Ta8Zn4CoNi2Ir3 (P1, No. 1) was studied in ML-r2SCAN meta-GGA, where its E_f equals -0.3 eV atom⁻¹.
Within ML-r2SCAN meta-GGA, Ga3Al on amorphous HfO2 (remark: a learned potential made the glass) is found to have an unrelaxed interfacial separation energy per unit area of 1.5 J/m².